Estimates from a network trained on simulations for materials that may not exist

We ran ML-r²SCAN on a-SiO2/(Tl,Mg)O_x/a-HfO2 (Tl:Mg = 75:25 in the interlayer) (remark: a learned potential made the glass; this method failed a lab check; the HfO2 is largely crystalline) and found that its shift in threshold voltage is -1.049 V. When a-SiO2/(Y,Ta)O_x/a-HfO2 (Y:Ta = 75:25 in the interlayer) is calculated with ML-r²SCAN (remark: a learned potential made the glass; this method failed a lab check; the HfO2 is largely crystalline), the shift in threshold voltage is -0.284 V. We ran ML-r²SCAN on a-SiO2/(In,Tb)O_x/a-HfO2 (In:Tb = 75:25 in the interlayer) (remark: a learned potential made the glass; this method failed a lab check; the HfO2 is largely crystalline) and found that its shift in threshold voltage is -0.207 V. We ran ML-r²SCAN on a-SiO2/(Ba,V)O_x/a-HfO2 (Ba:V = 75:25 in the interlayer) (remark: a learned potential made the glass; this method failed a lab check; the HfO2 is largely crystalline) and found that its shift in threshold voltage is -1.138 V. We ran ML-r²SCAN on amorphous SiO2/HfO2 with an oxide layer of 50% Ta and 50% Y (remark: a learned potential made the glass; this method failed a lab check; the HfO2 is largely crystalline) and found that its shift in threshold voltage is -0.194 V. We ran ML-r²SCAN on a-SiO2/(La,Ti)O_x/a-HfO2 (La:Ti = 50:50 in the interlayer) (remark: a learned potential made the glass; this method failed a lab check; the HfO2 is largely crystalline) and found that its shift in threshold voltage is -0.355 V. We ran ML-r²SCAN on amorphous SiO2/HfO2 with an oxide layer of 75% La and 25% Sn (remark: a learned potential made the glass; this method failed a lab check; the HfO2 is largely crystalline) and found that its shift in threshold voltage is -0.525 V. We ran ML-r²SCAN on amorphous SiO2/HfO2 with an oxide layer of 75% Mo and 25% Mg (remark: a learned potential made the glass; this method failed a lab check; the HfO2 is largely crystalline) and found that its shift in threshold voltage is -0.246 V. We ran ML-r²SCAN on the a-SiO2/a-HfO2 interface with Dy–Zr oxide interlayer (cation ratio 50:50, total cation dose 3.6×10¹⁴ cm⁻²) (remark: a learned potential made the glass; this method failed a lab check; the HfO2 is largely crystalline) and found that its shift in threshold voltage is -0.233 V. When the a-SiO2/a-HfO2 interface with P–V oxide interlayer (cation ratio 50:50, total cation dose 10.9×10¹⁴ cm⁻²) is calculated with ML-r²SCAN (remark: a learned potential made the glass; this method failed a lab check; the HfO2 is largely crystalline), the shift in threshold voltage is -0.387 V. We ran ML-r²SCAN on the a-SiO2/a-HfO2 interface with Ge–Zr oxide interlayer (cation ratio 50:50, total cation dose 10.9×10¹⁴ cm⁻²) (remark: a learned potential made the glass; this method failed a lab check; the HfO2 is largely crystalline) and found that its shift in threshold voltage is -0.083 V. We ran ML-r²SCAN on a-SiO2/(V,Zr)O_x/a-HfO2 (V:Zr = 75:25 in the interlayer) (remark: a learned potential made the glass; this method failed a lab check; the HfO2 is largely crystalline) and found that its shift in threshold voltage is -0.192 V. When a-SiO2/(B,Po)O_x/a-HfO2 (B:Po = 50:50 in the interlayer) is calculated with ML-r²SCAN (remark: a learned potential made the glass; this method failed a lab check; the HfO2 is largely crystalline), the shift in threshold voltage is -0.867 V. When a-SiO2/(Ag,W)O_x/a-HfO2 (Ag:W = 50:50 in the interlayer) is calculated with ML-r²SCAN (remark: a learned potential made the glass; this method failed a lab check; the HfO2 is largely crystalline), the shift in threshold voltage is -0.679 V. When a-SiO2/(P,Y)O_x/a-HfO2 (P:Y = 75:25 in the interlayer) is calculated with ML-r²SCAN (remark: a learned potential made the glass; this method failed a lab check; the HfO2 is largely crystalline), the shift in threshold voltage is -0.414 V. We ran ML-r²SCAN on amorphous SiO2/HfO2 with an oxide layer of 75% Yb and 25% Cu (remark: a learned potential made the glass; this method failed a lab check; the HfO2 is largely crystalline) and found that its shift in threshold voltage is -0.361 V. We ran ML-r²SCAN on a-SiO2/(Sc,Ta)O_x/a-HfO2 (Sc:Ta = 50:50 in the interlayer) (remark: a learned potential made the glass; this method failed a lab check; the HfO2 is largely crystalline) and found that its shift in threshold voltage is -0.094 V. When a-SiO2/(Lu,Na)O_x/a-HfO2 (Lu:Na = 75:25 in the interlayer) is calculated with ML-r²SCAN (remark: a learned potential made the glass; this method failed a lab check; the HfO2 is largely crystalline), the shift in threshold voltage is -0.691 V. We ran ML-r²SCAN on a-SiO2/(Ge,U)O_x/a-HfO2 (Ge:U = 50:50 in the interlayer) (remark: a learned potential made the glass; this method failed a lab check; the HfO2 is largely crystalline) and found that its shift in threshold voltage is -0.202 V. When a-SiO2/(In,U)O_x/a-HfO2 (In:U = 50:50 in the interlayer) is calculated with ML-r²SCAN (remark: a learned potential made the glass; this method failed a lab check; the HfO2 is largely crystalline), the shift in threshold voltage is -0.130 V. We ran ML-r²SCAN on a-SiO2/(Cs,La)O_x/a-HfO2 (Cs:La = 50:50 in the interlayer) (remark: a learned potential made the glass; this method failed a lab check; the HfO2 is largely crystalline) and found that its shift in threshold voltage is -1.346 V. When a-SiO2/(Th,Tc)O_x/a-HfO2 (Th:Tc = 75:25 in the interlayer) is calculated with ML-r²SCAN (remark: a learned potential made the glass; this method failed a lab check; the HfO2 is largely crystalline), the shift in threshold voltage is -0.348 V. We ran ML-r²SCAN on a-SiO2/(Sm,Al)O_x/a-HfO2 (Sm:Al = 50:50 in the interlayer) (remark: a learned potential made the glass; this method failed a lab check; the HfO2 is largely crystalline) and found that its shift in threshold voltage is -0.253 V. When a-SiO2/(Nb,Lu)O_x/a-HfO2 (Nb:Lu = 75:25 in the interlayer) is calculated with ML-r²SCAN (remark: a learned potential made the glass; this method failed a lab check; the HfO2 is largely crystalline), the shift in threshold voltage is -0.095 V.